These calculated values have been blurred a little, so none is exact

crystal & space group & case & theory & remark & result \\
\hline
zinc-blende GaAs & F-43m & N on As's site next to interstitial H & approximate HSE06 & - & binding energy (positive if they attract) (N_As(0) + H_i(+1) → N_As–H_i(+1)) 1.46 eV \\
monoclinic HfO2 & - & C–W defect pair (C(O)–W(Hf)) & approximate HSE06 & C_O–W_Hf can rearrange into a lower defect & binding energy (positive if they attract) (C_O(-2) + W_Hf(+1) → C_O–W_Hf(-1)) 1.89 eV \\